Learned estimates of DFT results for materials that may not exist (not simulated directly)

With ML-r2SCAN+rVV10, we obtain for KBe2Sb2 in P4/nmm a volume per atom of 23.8 A^3/atom. With ML-r2SCAN+rVV10, we obtain for B4Mo2P6S25 in P-1 (evaluated at temperature T = 300 K) a κL of 1.65 W/(m·K). With ML-DFT (r2SCAN), we obtain for the neutral Rh vacancy in Rh4AlSi3 in P4/mmm a change in net spin moment caused by a single vacancy of 0.002 μB. With ML-r2SCAN+rVV10 and r2SCAN, we obtain for SrSnS2 in P21/c a sum of infrared (IR) band intensities of 1809 km/mol.